Within ML-DFT (r2SCAN), B-doped Ru at 450 K is found to have a free energy of grain boundary segregation of -1.7 eV.